| Crystal | Symmetry | Theory | B<sub>0</sub> [GPa] |
|---|---|---|---|
| orthorhombic Ge<sub>3</sub>Te<sub>2</sub>Se<sub>6</sub> | Cccm | ML-r2SCAN+rVV10 | 18.6 |
| orthorhombic TiTaB | Fmmm | ML-DFT (r2SCAN) | 213 |
| triclinic MnHAsO<sub>3</sub> | P1 | ML-r2SCAN+U | 26.0 |
| monoclinic Ni<sub>5</sub>Pt<sub>7</sub> | Pm | ML-DFT (PBEsol) | 251 |